Estimates for ideal, clean interfaces

Ge(111) (Fd-3m) with a Sr₂Nb₅O₉(001) (P4/mmm) overlayer by ML-predicted r2SCAN+rVV10 (remark: this method failed a lab check: work of separation) -> work of separation W_sep 1.44 J/m2
SiTe₂(10-10) (P-3m1) with a Nb₃Si(100) (P4₂/n) overlayer by ML-predicted r2SCAN+rVV10 -> work of separation W_sep 2.75 J/m2
InSb(110) (F-43m) with a LuIr₂(110) (Fd-3m) overlayer by ML-predicted r2SCAN+rVV10 (remark: this method failed a lab check: work of separation) -> work of separation W_sep 2.6 J/m2
GaF₃(0001) (R-3c) with a TaB(001) (Cmcm) overlayer by ML-predicted r2SCAN+rVV10 (remark: this method failed a lab check: work of separation) -> work of separation W_sep 2.94 J/m2
MoP(10-11) (P-6m2) with a TiO(201) (C2/m) overlayer by ML-predicted r2SCAN+rVV10 -> work of separation W_sep 2.84 J/m2
Ce(001) on a CaF₂(111) substrate by ML-predicted r2SCAN+rVV10 (remark: this method failed a lab check: a work of adhesion's change between two substrates) -> work of separation W_sep 0.69 J/m2
TaMoN(001) (P4/nmm) with an Y₂C₃(110) (I-43d) overlayer by ML-predicted r2SCAN+rVV10 -> work of separation W_sep 1.78 J/m2
I4/m Ta4N5(100) on Pnma Pt2Ge3(100) by ML-predicted r2SCAN+rVV10 -> work of separation W_sep 2.33 J/m2
R-3m KLaS2(10-14) on F-43m TiCoSb(110) by ML-predicted r2SCAN+rVV10 -> work of separation W_sep 0.94 J/m2
AlF₃(01-12) (R-3c) with a BeS(100) (F-43m) overlayer by ML-predicted r2SCAN+rVV10 -> work of separation W_sep 1.46 J/m2
PrSF(001) (P4/nmm) with a Sr₂Nb₂O₇(010) (Cmc2₁) overlayer by ML-predicted r2SCAN+rVV10 -> work of separation W_sep 0.76 J/m2
Ba₂ZnN₂(101) (I4/mmm) with a Zr₅Si₃(0001) (P6₃/mcm) overlayer by ML-predicted r2SCAN+rVV10 (remark: this method failed a lab check: work of separation) -> work of separation W_sep 2.17 J/m2
SrSn(001) (Cmcm) with a Pa(110) (I4/mmm) overlayer by ML-predicted r2SCAN+rVV10 -> work of separation W_sep 1.78 J/m2
PtTe₂(0001) (P-3m1) with a SrHg(111) (Pm-3m) overlayer by ML-predicted r2SCAN+rVV10 -> work of separation W_sep 1.15 J/m2
NaRhO₂(10-14) (R-3m) with a Pt(100) (Fm-3m) overlayer by ML-predicted r2SCAN+rVV10 (remark: this method failed a lab check: work of separation) -> work of separation W_sep 2.13 J/m2
GaAs(111)B (F-43m) with a Co₂AlSi₂(0001) (P-3m1) overlayer by ML-predicted r2SCAN+rVV10 (remark: this method failed a lab check: work of separation) -> work of separation W_sep 1.64 J/m2